Rough figures, taken from calculations and perturbed at random

At the approximate hybrid DFT (HSE06) level, chlorine replacing selenium paired with nitrogen replacing selenium in 2H-tungsten diselenide shows a pairing energy (energy released on pairing) for Cl<sub>Se</sub> (q = +1) + N<sub>Se</sub> (q = -1) ⇌ (Cl<sub>Se</sub>–N<sub>Se</sub>) (q = 0) of 0.81 eV. According to approximate hybrid DFT (HSE06), lithium replacing aluminum paired with yttrium replacing aluminum in 2H-aluminum nitride has a pairing energy (energy released on pairing) for neutral defects of 0.81 eV.